Estimated by a model fitted to DFT

A Br–Cr defect pair (Br_P–Cr_i) in zinc-blende GaP was studied in ML-hybrid DFT (HSE06), where its complex binding energy ((Br_P–Cr_i)^× formed from Br_P^× + Cr_i^×, positive if bound) equals 0.68 eV.
A Lu–H defect pair (Lu_Si–H_i) in Si-I was studied in ML-estimated hybrid DFT (HSE06), where its complex binding energy (n-type limit, E_F = E_c, positive if bound) equals 0.6 eV.